Estimates, from a fitted model

ML-estimated average atomic volume [Å³]:
Lu2LiRuO6 is 11.16
samarium manganese silver phosphide Sm₂Mn₃Ag₉P₇ is 17.75
copper nickel tin sulfide is 19.19
Nb3Li2Br9 is 24.7
erbium silver germanide Er₂AgGe₂ is 20.8
Y2.4Ce0.6Sc2Al3O12 (Ia-3d) is 11.82
B3Cu3Mo4H9O29 is 11.53
Cr2Pb2Se2O11 is 13.32
calcium iridium boride CaIr₁₂B₆ is 12.75
TlMnTe₃Al is 31.5
europium silver tin selenide EuAg₂SnSe₄ is 26.2
titanium aluminum copper nitride Ti₂Al₀.₀₇Cu₀.₉₃N (P6₃/mmc) is 12.32
thallium potassium molybdenum chloride Tl₂KMoCl₆ is 28.2
C₃MoNa₂O₃Se is 16.83
TmInO is 19.09
LaTiNbB2O9 is 11.90
Ag2MnWO6 is 12.39
manganese vanadium lead oxide MnVPbO₄ is 14.04
RbGe₂Ru₂ is 22.6
calcium arsenide Ca₂As is 27.0
C6CoH5O2 is 11.14
Fe₀.₂₃Ni₀.₇₇O₆Sr₂Te₀.₉₁ is 12.38
Cu-Pd compound Cu₂Pd₃ (Fm-3m) is 13.62
Sr2AlCO6 is 11.41